{"compound": "(110) SrIn2Si4O12 surface", "space_group": "P4/nbm, tetragonal", "method": "ML-r2SCAN", "IP [eV]": 6.20}
{"compound": "dibismuth triselenide", "space_group": "Pnma, orthorhombic", "system": "P incorporated on the Se sublattice", "method": "an ML model of the study of a defect (r2SCAN+rVV10, against HSE06's band edges)", "remark": "further charges may be stable", "E_f(defect) at E_F = (E_V + E_C)/2 for the most favorable chemical potentials [eV]": 0.82}
{"compound": "Na2TaNbO6", "space_group": "R3, rhombohedral", "system": "O vacancy", "method": "ML-HSE06", "remark": "further charges may be stable", "(+1/0) thermodynamic transition level above the valence band edge [eV]": 4.39}
{"compound": "Mg3AgSb3", "space_group": "P2_1, monoclinic", "method": "ML-r2SCAN+rVV10", "conduction-band effective mass [m_e]": 0.31}